Machine-learned estimates follow: all values approximate what the named method would give, and none is a calculation or measurement. Some random noise has been added.

The ML-r2SCAN work of separation (relaxed separated slabs minus the joined interface, per unit area, with the impurity on its preferred side) for the Fe(110)/NiGe(210) (MnP structure) junction incorporating Cl at a coverage of 0.60 ML (remark: not checked against measurements) is 0.2 J/m2.
The entry for the first-neighbour pair formed by interstitial Ti and Ba on the Sr sublattice in tetragonal SrTiO3 (remark: all defects neutral) records the ML-HSE06 pairwise binding energy as about 0.55 eV.
System: the Sn_Si substitutional defect and Cd on a host lattice site on neighbouring sites in Si (Fd-3m); functional: ML-HSE06; neutral-pair binding energy: 0.2 eV.
We consider the nearest-neighbour configuration of Fe at an interstitial site and one Cl atom in place of a host N atom in bulk hexagonal BN (remark: all defects neutral), for which the ML-HSE06 binding energy is 2.89 eV.
Checked the ML-HSE06 defect-pair binding energy for a vacancy on the Cu sublattice and interstitial Hf on neighbouring sites in Cu2O (remark: all defects neutral) and got 2.8 eV.
Using ML-HSE06, we find that the trapping energy (energy released when the neutral cluster binds one more neutral interstitial) for a vacancy decorated with four B on adjacent substitutional sites in germanium with one Hf atom in an interstitial position attached is 5.7 eV.
Based on ML-r2SCAN, the energy of segregation (dopant at the optimal interface site minus dopant in the semiconductor) for a single As atom replacing Ge at an interface site in the Bi/Ge(001) stack (remark: an idealized interface) is estimated at -0.8 eV.
Within the ML-HSE06 approximation, the neutral binding energy (referenced to the two isolated neutral defects, positive if pairing is favoured) for the first-neighbour pair formed by an interstitial Zr atom and one La atom in place of a host Si atom in SiGe takes the value 2.6 eV.
For Ti(0001) on BaO-ended cubic perovskite-type BaZrO3(001) with Cl at 8.5 atoms per nm² trapped beneath the film (remark: this method failed a lab check: a work of adhesion's change between two substrates), the ML-r2SCAN+rVV10 relaxed work of separation (impurity left on the energetically preferred surface) is about 0.7 J/m2.
If ML-HSE06 is used for an extra Cr atom between lattice sites with a single Li atom replacing Ge as its nearest neighbour in germanium (remark: all defects neutral), the resulting defect-defect binding energy is 2.0 eV.
The film-substrate work of separation (including relaxation, with the impurity remaining on the surface where it is more stable) obtained with ML-r2SCAN+rVV10 for the interface between NiAl(110) and ζ-Fe2N-type Mo2C(111) containing Al at 1/4 monolayer coverage (remark: this method has passed no lab check, and failed one on pairs that react) is about 2.9 J/m2.
Checked the ML-r2SCAN relaxed film-substrate work of separation for an overlayer of Rh(111) on MoN(10-11) (δ-MoN structure) with an amount of S equivalent to 0.90 ML at the buried interface (remark: not checked against measurements) and got 1.9 J/m2.
Q: What is the ML-HSE06 neutral-pair binding energy for SiGe containing Pd on the Ge sublattice and substitutional Bi on the Ge site as nearest neighbours? A: about 1.2 eV.
Question: For the nearest-neighbour pair of Pd on a host lattice site and a single Ti interstitial in Si (Fd-3m), what is the pair binding strength (energy by which the neutral pair lies below its separate neutral constituents) in ML-HSE06? Answer: 1.9 eV.
For the energy of segregation (dopant at the optimal interface site minus dopant in the semiconductor) for S at a site normally held by Ge at the boundary between Ge(001) and a film of TiSi2 (C54) (remark: an idealized interface), the ML-r2SCAN value is -2.9 eV.
